Estimates from a network trained on simulations for materials that may not exist.

## I4₁/amd YPO₄ (100)/P2₁/m V₂O₅ (001) interface
ML-r²SCAN+rVV10 results
remark: this method failed a lab check
work of separation per unit area: 0.34 J/m²

## Cmc2₁ Cs₂Se₃ (010)/I4/mcm KN₃ (001) interface
ML-r²SCAN+rVV10 results
remark: this method failed a lab check
work of separation per unit area: 0.29 J/m²

## Im3̄m Cr (110)/R3m BaTiO₃ (112̄0) interface
ML-r²SCAN+rVV10 results
remark: this method failed a lab check
work of separation per unit area: 2.09 J/m²

## P2/c InTaO₄ (010)/P4̄m2 Si₃Ge (110) [diamond structure (100)] interface
ML-r²SCAN+rVV10 results
remark: this method failed a lab check
work of separation per unit area: 1.75 J/m²

## I4̄3d Y₂C₃ (100)/C2/c Li₃TaO₄ (001) interface
ML-r²SCAN+rVV10 results
remark: this method failed a lab check
work of separation per unit area: 1.35 J/m²

## Pnnm CuSe₂ (010)/Pnma LaLuO₃ (100) interface
ML-r²SCAN+rVV10 results
remark: this method failed a lab check
work of separation per unit area: 0.77 J/m²

## Fm3̄m Na₂Te (110)/F4̄3m InP (110) interface
ML-r²SCAN+rVV10 results
remark: this method failed a lab check
work of separation per unit area: 0.58 J/m²

## P6₃/mmc MoSe₂ (0001)/Fd3̄m Mg₂GeO₄ (111) interface
ML-r²SCAN+rVV10 results
remark: this method failed a lab check
work of separation per unit area: 0.52 J/m²

## P6₃mc ZnS (0001)A [4H polytype]/R3̄c Sr₃W₂O₉ (011̄2) interface
ML-r²SCAN+rVV10 results
remark: this method failed a lab check
work of separation per unit area: 0.73 J/m²

## I4₁/amd ScPO₄ (110)/P6₃/mmc LaSeF (0001) interface, lattice match 4
ML-r²SCAN+rVV10 results
remark: this method failed a lab check
work of separation per unit area: 0.66 J/m²

## Pnma GeSe(100) on Fddd RuGa2(010)
ML-r²SCAN+rVV10 results
remark: this method failed a lab check
work of separation per unit area: 1.27 J/m²

## P-3m1 CaCd2P2(0001) on P-3m1 Sm2O2Se(01-11)
ML-r²SCAN+rVV10 results
remark: this method failed a lab check
work of separation per unit area: 0.72 J/m²

## P3₁21 AlAsO₄ (011̄2)/Pm3̄m PbTiO₃ (100) interface
ML-r²SCAN+rVV10 results
remark: this method failed a lab check
work of separation per unit area: 1.56 J/m²

## Fm3̄m Ag (111)/Cmcm Nb₂B₃ (010) interface
ML-r²SCAN+rVV10 results
remark: this method failed a lab check
work of separation per unit area: 2.80 J/m²

## Fdd2 PdF₄ (110)/Pm3̄m BaSnO₃ (110) interface, lattice match 2
ML-r²SCAN+rVV10 results
remark: this method failed a lab check
work of separation per unit area: 1.78 J/m²

## Pnma BaSi2O5(100) on I-42d AgAlS2(101)
ML-r²SCAN+rVV10 results
remark: this method failed a lab check
work of separation per unit area: 0.52 J/m²

## Pm-3m ScPt(110) on P4/nmm ZrS(001)
ML-r²SCAN+rVV10 results
remark: this method failed a lab check
work of separation per unit area: 1.45 J/m²

## Pm3̄n V₃Sb (100)/P2₁/c NdCuS₂ (001) interface
ML-r²SCAN+rVV10 results
remark: this method failed a lab check
work of separation per unit area: 2.27 J/m²

## P21/m Ta2Se3(10-1) on P212121 BaSiO3(001)
ML-r²SCAN+rVV10 results
remark: this method failed a lab check
work of separation per unit area: 0.44 J/m²

## P4₂/nmc HfO₂ (100)/P6₃/mmc WSe₂ (0001) interface
ML-r²SCAN+rVV10 results
remark: this method failed a lab check
work of separation per unit area: 0.51 J/m²

## R3̄m Sb (0001)/F4̄3m InAs (110) interface
ML-r²SCAN+rVV10 results
remark: this method failed a lab check
work of separation per unit area: 0.36 J/m²

## Pbca HfO₂ (011)/F4̄3m BeTe (110) interface
ML-r²SCAN+rVV10 results
remark: this method failed a lab check
work of separation per unit area: 1.25 J/m²

## Fm-3m KBr(110) on I-42d CuBS2(103)
ML-r²SCAN+rVV10 results
remark: this method failed a lab check
work of separation per unit area: 0.37 J/m²

## P-3m1 ZrTe2(0001) on I4/mcm Ta5Ge3(110)
ML-r²SCAN+rVV10 results
remark: this method failed a lab check
work of separation per unit area: 1.50 J/m²